ML estimates for known or invented materials (not calculations):

When Bi(0001) on Ta-ended TaB2(0001) (aluminium diboride structure) is calculated with ML-r²SCAN+rVV10 (remark: this method failed a lab check), the work of separation W_sep is 1.8 J m-2. When largely disordered Hf3Ni on amorphous HfO2 is calculated with ML-r²SCAN (remark: a learned potential made the glass), the W_sep (unrelaxed) is 4.1 J m-2. When YTi₂SiC (Cmcm, No. 63) is calculated with ML-r²SCAN, the estimated E_g is 0.0 eV. We ran ML-r²SCAN+U on the (10-10) surface of TeO3 (P31c) and found that its valence band maximum below the vacuum level is 8.5 eV. We ran ML-r²SCAN+rVV10 on a-Ta₀.₄₇Ge₀.₂₉Al₀.₁₃Hf₀.₁₁O₂.₁₇ (remark: a learned potential made the glass) and found that its Young's modulus is 86 GPa. When Fm-3m VN(100) on P2/c ZnWO4(010) is calculated with ML-r²SCAN+rVV10 (remark: this method failed a lab check), the work of separation W_sep is 1.1 J m-2. When orthorhombic PbZrO₃(001) covered by tetragonal BaNb₇O₉(001) is calculated with ML-r²SCAN+rVV10 with HSE06 band edges (remark: this method failed a lab check), the electron injection barrier is 0.4 eV. We ran ML-r²SCAN+rVV10 on CsMg₂Al₃SnIr₂ (Cm, No. 8) and found that its estimated E_g is 0.0 eV. We ran an ML model of a dielectric-dependent hybrid + SOC on CaSnO3/La0.5Y0.5Sc0.5In0.5O3 on AgTa0.25Nb0.75O3(001) (remark: this method failed a lab check) and found that its valence band offset ΔE_v (positive if lower in La₀.₅Y₀.₅Sc₀.₅In₀.₅O₃) is -0.8 eV. We ran ML-r²SCAN+rVV10 on HfSSe (P2₁/m, No. 11) and found that its ΔH_f is -1.7 eV/atom. When S in Cu at 650 K is calculated with ML-r²SCAN, the segregation free energy at grain boundaries (ΔF_seg) is -1.0 eV. We ran ML-r²SCAN+rVV10 with HSE06 band edges on monolayer α-In2Se3 (tetrahedral In down) on Zr(0001) (remark: this method failed a lab check) and found that its electron injection barrier is 0.6 eV. We ran ML-r²SCAN+rVV10 on CsGdS2 (R-3m) (at 300 K) and found that its k_L (no isotope scattering) is 4 W/(m K). We ran ML-r²SCAN on Sr3Ru2O7 (I212121) and found that its estimated E_g is 0.0 eV. We ran ML-r²SCAN+rVV10 with HSE06 band edges on CoAl(110) deposited on ScPO₄(100) (zircon structure) and found that its electron injection barrier is 2.1 eV. We ran an ML model of a dielectric-dependent hybrid + SOC on Ba₀.₅Sr₀.₅Zr₀.₅Hf₀.₅O₃/KTa₀.₅Nb₀.₅O₃, pseudomorphic on KNbO₃(001) (remark: this method failed a lab check) and found that its valence band offset ΔE_v (positive if lower in KTa₀.₅Nb₀.₅O₃) is -0.2 eV. When P63/mmc WSe2(0001) on C2/c Nb2O5(111) is calculated with ML-r²SCAN+rVV10 with HSE06 band edges, the valence band offset ΔE_v (positive if lower in Nb₂O₅) is 2.9 eV. We ran ML-r²SCAN on a dilute Al solute in Mo (Im-3m) and found that its enthalpy of dissolution of the solute from its elemental form is -0.7 eV. When glassy Sn15Ge14Sb18S53 is calculated with ML-r²SCAN+rVV10 (remark: a learned potential made the glass), the Young's modulus is 25 GPa. When the (110) surface of Ca5MgAl6 (Immm) is calculated with ML-r²SCAN, the surface energy γ is 0.8 J m-2. When Ga7BiP7 (R-3m) is calculated with ML-r²SCAN+rVV10, the estimated E_g is 0.0 eV. We ran ML-r²SCAN+rVV10 on rhombohedral Sb₂Te₃(0001) grown on trigonal SrMg₂Bi₂(0001) (remark: this method failed a lab check) and found that its work of separation W_sep is 0.4 J m-2. When Co₂Sb₃ (R3̄c, No. 167) is calculated with ML-r²SCAN, the electron-phonon resistivity at 300 K is 31 μΩ cm. We ran ML-r²SCAN on the a-Al₂O₃/RuW interface (remark: a learned potential made the glass; this method failed a lab check) and found that its effective gate work function φ_m,eff is 4.2 eV.